Every entry in this file is a machine-learned estimate of what the listed functional would return, not a calculated or measured result. Some random noise has been added.

For the binding energy of substitutional Sr on the Mg site and one Ag atom in place of a host Mg atom on neighbouring sites in MgO (remark: all defects neutral), surrogate HSE06 yields about 1.0 eV.
Based on surrogate HSE06, the complex binding energy (sum of the two neutral formation energies minus that of the neutral pair) for a pair of adjacent defects in TiO2 (I41/amd) comprising Se substituting for O and an empty O lattice site is estimated at 0.5 eV.
The surrogate HSE06 data give the pair dissociation energy (energy needed to split the neutral pair into isolated neutral defects) for a complex of substitutional P on the O site and an empty O lattice site at nearest-neighbour separation in bixbyite In2O3 as 1.4 eV.
With the surrogate HSE06 functional, the neutral-state binding energy for an extra vanadium atom between lattice sites next to one F atom in an interstitial position in germanium works out to 1.4 eV.
Here the film-substrate work of separation (including relaxation, with the impurity remaining on the surface where it is more stable) for rutile-type IrO2(101) covered first with F at 11.2 atoms per nm² and then with Au(001) (remark: this method has passed no lab check, and failed one on pairs that react) is given by surrogate r2SCAN+rVV10 as about 2.03 J/m2.
System: one Ni atom in place of a host Ge atom immediately neighbouring a single Na atom replacing Si in SiGe; functional: surrogate HSE06; pair dissociation energy (energy needed to split the neutral pair into isolated neutral defects): 2.0 eV.
In the case of TaB(111) (CrB structure) coated with La(111), with H at 2.0 atoms per nm² at the boundary (remark: this method has passed no lab check, and failed one on pairs that react), the relaxed work of separation from surrogate r2SCAN+rVV10 is 2.9 J/m2.
The entry for one Sb atom in place of a host Ge atom as a nearest neighbour of Se at a site normally held by Ge in SiGe (F-43m) records the surrogate HSE06 binding energy (neutral pair relative to its separate neutral parts, positive if bound) as 0.25 eV.
Modelling Ge (Fd-3m) with an interstitial Li atom sitting right next to an interstitial Li atom with surrogate HSE06, one finds that the neutral-pair binding energy is about 1.2 eV.
In this work, the defect binding energy (pair and separate parts all uncharged, positive means bound) for an extra Au atom between lattice sites and Ni at an interstitial site side by side in zinc-blende ZnSe at the surrogate HSE06 level is 1.7 eV.
